A machine-learned model estimated all of the following values to approximate the stated functional; they are not calculations or measurements. Some random noise has been added.

For the Zr interstitial at the interface of Pd on Si(110) (remark: an idealized interface), the segregation energy (energy change on moving the dopant from inside the semiconductor to its most stable interface site) expected from surrogate r2SCAN is -2.9 eV.
Our surrogate r2SCAN estimate of the energy of segregation (dopant at the optimal interface site minus dopant in the semiconductor) for the Co interstitial at the interface of Si(110) with an overlayer of Pt2Si (remark: an idealized interface) is -1.10 eV.
With the surrogate r2SCAN functional, the bulk-to-interface transfer energy (dopant energy at the best interface site minus that in the semiconductor) for a single O interstitial located at the SiGe(110)/Pd boundary (remark: an idealized interface) works out to -0.8 eV.
What does surrogate r2SCAN give for the best-site segregation energy (interface minus semiconductor interior) of C on a host lattice site at the interface of Zr on Ge(111) (remark: an idealized interface)? -1.8 eV.
As for an interface between CoSi2 and Ge(001) containing a single H interstitial (remark: an idealized interface), the segregation energy (negative when the best interface site is more stable than a site inside the semiconductor) with surrogate r2SCAN comes out at -1.6 eV.
The surrogate r2SCAN prediction for the best-site segregation energy of Se at a site normally held by Ge at the junction of Zr3Si2 (U3Si2 type) and Ge(111) (remark: an idealized interface) is -2.30 eV.
Going by surrogate r2SCAN, the dopant segregation energy (best interface site relative to the semiconductor interior, negative if the interface is preferred) for interstitial Zn in the interfacial region of amorphous Si0.7Ge0.3O2/Si(001) (remark: an idealized interface; a learned potential made the glass) should be about -3.0 eV.
The bulk-to-interface transfer energy (dopant energy at the best interface site minus that in the semiconductor) obtained with surrogate r2SCAN for the ZrPt3 (relaxed from COD 1522858)/Ge(110) interface with an extra Pd atom between lattice sites (remark: an idealized interface) is -1.46 eV.
In surrogate r2SCAN, the segregation energy (dopant energy at the best interface site minus that inside the semiconductor) associated with the ZrB12/Si(110) heterointerface hosting P substituting for Si (remark: an idealized interface) is -0.9 eV.
With exchange and correlation described by surrogate r2SCAN, the dopant segregation energy (positive if the dopant prefers the semiconductor interior to every interface site) for interstitial N at an interface site in the Hf/Si(001) stack (remark: an idealized interface) is -2.03 eV.
The segregation energy per atom (most stable interface position minus a position inside the semiconductor) for substitutional P on the Si site at the Si(111) face beneath a layer of Zr5Ge3 (remark: an idealized interface), according to surrogate r2SCAN, is -1.0 eV.
For an extra W atom between lattice sites at the interface of Si(111) with an overlayer of Al (remark: an idealized interface), the surrogate r2SCAN segregation energy (dopant energy at the best interface site minus that inside the semiconductor) is about -2.8 eV.
Method: surrogate r2SCAN; property: segregation energy per dopant atom; structure: substitutional Al at the interface of Hf2Si on SiGe(001) (remark: an idealized interface); value: -1.01 eV.
Surrogate r2SCAN energy of segregation (dopant at the optimal interface site minus dopant in the semiconductor) for substitutional As on the Si site at the junction of Hf5Ge3 and Si(111) (remark: an idealized interface): -1.07 eV.
